Predictions of a model fitted to DFT for materials that may not exist (not simulated directly)

Compound; Symmetry; Method; Vacuum work function [eV]
V4CP(112) surface; P4/mcc; ML-r2SCAN; 3.7